# Surrogate-model predictions (not simulated directly)

Within ML-r2SCAN meta-GGA, the interface between PdCoO2 and CdSe(0001) is found to have an interface energy of -1.1 J/m².
Within ML-r2SCAN meta-GGA, the interface between Ir and ZnO(000-1) is found to have an interface energy of 2.4 J/m².